* La3BeAlS7 in P63, Al vacancy (V_Al): ML-r2SCAN with HSE06 band edges (remark: further charges may be stable) transition level ε(0/-) measured from the VBM 0.90 eV
* Y3BiO6 in Cmc21, interstitial Y: ML-r2SCAN with HSE06 band edges (remark: further charges may be stable) transition level ε(0/-) measured from the VBM 2.43 eV
* Sr3SiO in Pm-3m, interstitial H (H_i): ML-r2SCAN with HSE06 band edges (remark: further charges may be stable) transition level ε(0/-) measured from the VBM 0.37 eV
* KHI2 in Pmmn, substitutional Pm impurity at the K site (Pm_K): ML-HSE06 (remark: further charges may be stable; 4f levels left out) transition level ε(0/-) measured from the VBM 4.13 eV